compound; space group; method; remark; result
FeGa₂V; #167; ML-r2SCAN; -; B0 122 GPa
β-Al₁.₅In₀.₅O₃–β-Al₀.₇₅Ga₁.₂₅O₃ heterointerface, (001) orientation, at the in-plane lattice constant of β-Al₁.₅In₀.₅O₃; -; an ML model of a dielectric-dependent hybrid + SOC; this method failed a lab check; hole barrier from β-Al₁.₅In₀.₅O₃ into β-Al₀.₇₅Ga₁.₂₅O₃ -0.23 eV
Ba0.5Sr0.5TiO3/KTaO3 on SrTiO3(001); -; an ML model of a dielectric-dependent hybrid + SOC; this method failed a lab check; hole barrier from Ba₀.₅Sr₀.₅TiO₃ into KTaO₃ 0.54 eV
(105)-oriented Ca₂Co₂V surface; #71; ML-r2SCAN; -; surface formation energy 0.94 J m-2
R3̄m CdCN₂(011̄2)/Cmcm CsCuO(100) interface; -; ML-r2SCAN+rVV10 with HSE06 band edges; -; hole barrier from CdCN₂ into CsCuO -1.04 eV
Pt₃Sn(111)/GaSe monolayer junction; -; ML-r2SCAN+rVV10; -; unrelaxed work of adhesion 0.61 J m-2
CrLiSe₃Sr; #62; ML-r2SCAN+rVV10; -; G 30.8 GPa
LaAl0.75Sc0.25O3/K0.5Na0.5Ta0.25Nb0.75O3 on La0.5Y0.5ScO3(001); -; an ML model of a dielectric-dependent hybrid + SOC; this method failed a lab check; electron barrier from LaAl₀.₇₅Sc₀.₂₅O₃ into K₀.₅Na₀.₅Ta₀.₂₅Nb₀.₇₅O₃ -2.74 eV
BCaPdPt₂; #123; ML-r2SCAN; -; plasma frequency ωp 4.43 eV
GaAs₀.₆₈₇₅Sb₀.₃₁₂₅–InAs₀.₇₅P₀.₂₅ heterointerface, (001) orientation, at the in-plane lattice constant of In₀.₂₅Ga₀.₇₅As; -; ML-HSE06 + SOC; this method failed a lab check; electron barrier from GaAs₀.₆₈₇₅Sb₀.₃₁₂₅ into InAs₀.₇₅P₀.₂₅ -0.46 eV
CrSi contact to SiGe(001); -; ML-r2SCAN with HSE06 band edges; this method failed a lab check; φBn 0.73 eV
amorphous Ti54Ta35Hf7Si4 oxide; -; ML-r2SCAN+rVV10; a learned potential made the glass; mass density ρm 5.79 g cm⁻³
melt-quenched amorphous Si₀.₆₈Y₀.₃₂O₁.₆₀₂N₀.₁₅₈; -; ML-r2SCAN; a learned potential made the glass; formation energy -3.00 eV/atom
Cd₃Ge₈P₁₂Zn; #44; ML-r2SCAN; without LO-TO splitting; highest-frequency Γ mode without LO–TO splitting 414 cm^-1
Sn2TiO6; Pnn2; ML-r2SCAN; -; isotropic average of the lattice thermal conductivity tensor at 300 K without isotopic disorder (phonon Boltzmann equation, r2SCAN meta-GGA) 13.8 W m-1 K-1
HfK₄S₄; #137; ML-r2SCAN+rVV10; -; G 9.1 GPa